Machine-learning estimates, not calculations

Crystal	Theory	Remark	Work of separation [J/m²]
Bi(0001)–rock salt-type TiN(110) interface	surrogate r²SCAN+rVV10	this method has passed no lab check, and failed one on pairs that react	1
Ag(001)–zabuyelite-type Li2CO3(001) interface	surrogate r²SCAN+rVV10	this method failed a lab check: a work of adhesion's change between two substrates	0.4
TaGe2(10-10)/BiTaO4(110) junction	surrogate r²SCAN+rVV10	this method failed a lab check: work of separation	2
Nb3Au(110)/TeO3(01-12) junction	surrogate r²SCAN+rVV10	this method failed a lab check: work of separation	7.5
LuIr2(100)/Cd2GeAs4(001) junction	surrogate r²SCAN+rVV10	this method failed a lab check: work of separation	2.8
SrCuAs(10-10)/cubic SrZrO3(100) junction	surrogate r²SCAN+rVV10	-	1.1
TiSb2(112)/InPS4(100) junction	surrogate r²SCAN+rVV10	this method failed a lab check: work of separation	1.1
I41/amd TiO2(101) on P42/mmc PtS(112)	surrogate r²SCAN+rVV10	-	0.9